A fitted model's guesses for known or invented materials

Calculations on neutral V(N) in Nb3O6N (Cm, monoclinic) (under nitrogen-rich conditions) with ML-r2SCAN yield a defect formation energy of 2.26 eV.
With ML-HSE06, we obtain for Rb3FeSe2O(1 1 2) (C2/m, monoclinic) (from the bulk band edges) an ionization potential of 4.12 eV.
Calculations on non-crystalline B23Fe54Ni23 with ML-r2SCAN (remark: a learned potential made the glass) yield a density of 7.58 g/cm³.
With ML-r²SCAN+rVV10 with HSE06 band edges, we obtain for P63/mmc Ti(0001) on P-3m1 Mg3Sb2(10-11) (remark: this method failed a lab check) an electron barrier of -0.21 eV.
With ML-HSE06, we obtain for TlAsSe2 (Cc, monoclinic) an electronic permittivity of 9.0.
Calculations on Sc4NiTe44Pt6 (Pmmm, orthorhombic) with ML-r²SCAN+rVV10 yield a bulk modulus of 35.6 GPa.
Calculations on Sr8Au2N (C2/m) with ML-r²SCAN, from the Fermi surface yield a mean plasma frequency of 2.05 eV.
With ML-r2SCAN, we obtain for Cu with N in solid solution (450 K) a free energy of segregation to grain boundaries of -0.66 eV.
With ML-r2SCAN, we obtain for K2MnZn2As2O2 (I4/mmm) (remark: without LO-TO splitting) a top optical phonon of 508 cm⁻¹.
With ML-r2SCAN, we obtain for AlB3H4O8 (Pmn2_1, orthorhombic) a hole mass of 7.6 m_e.
Calculations on Cl(O) in Al3O3N (R-3m, rhombohedral) (at the defect's most favorable μ limit) with ML-r²SCAN with HSE06 band edges (remark: further charges may be stable) yield a formation energy with Fermi level in mid gap of 2.54 eV.
Calculations on Sc4TiMnCo5Sb2 (Fm-3, cubic) with ML-r2SCAN yield a plasma frequency of 1.98 eV.